Q: What does ML-r2SCAN meta-GGA give for Ni4Zn3NbZr (P-4m2)?
A: The bare plasma frequency ωpl is 3.56 eV.

Q: What does ML-r2SCAN meta-GGA give for Hf2Li4O5 (P1)?
A: The enthalpy of formation is -2.68 eV/atom.

Q: What does ML-r2SCAN meta-GGA give for an isolated Cu solute atom in Ti (P6_3/mmc)?
A: The enthalpy of solution from the pure element is 0.38 eV.

Task: estimate the ML model of a dielectric-dependent hybrid with spin–orbit coupling result for the β-Al0.25In0.25Ga1.5O3–β-(InxGa1−x)2O3 (x = 0.125) heterointerface grown on β-Al1.5Ga0.5O3(−201) (remark: this method failed a lab check).
Answer: barrier height for electrons going from β-Al0.25In0.25Ga1.5O3 to β-In0.25Ga1.75O3 -0.16 eV

Q: What does ML-r2SCAN+rVV10 with HSE06 band edges give for Hg on the Zn site in HgZnTe2 (P3m1) (defect formation energy minimized over growth conditions) (remark: further charges may be stable)?
A: The formation energy (EF = Eg/2) is 0.00 eV.

Task: estimate the ML-r2SCAN+rVV10 result for a ZrCu2BaS4(010) slab (I222).
Answer: ionization potential 5.50 eV

Q: What does an ML model of a dielectric-dependent hybrid with spin–orbit coupling give for Ba0.5Pb0.5ZrO3/Sr0.5Pb0.5SnO3 on PbHf0.25Sn0.75O3(001) (remark: this method failed a lab check)?
A: The barrier height for electrons going from Ba0.5Pb0.5ZrO3 to Sr0.5Pb0.5SnO3 is -1.30 eV.

Task: estimate the ML model of a dielectric-dependent hybrid with spin–orbit coupling result for the β-(InxGa1−x)2O3 (x = 0.25)–β-AlInxGa1−xO3 (x = 0.5) heterointerface grown on β-Al0.5Ga1.5O3(−201) (remark: this method failed a lab check).
Answer: barrier height for holes going from β-In0.5Ga1.5O3 to β-AlIn0.5Ga0.5O3 0.11 eV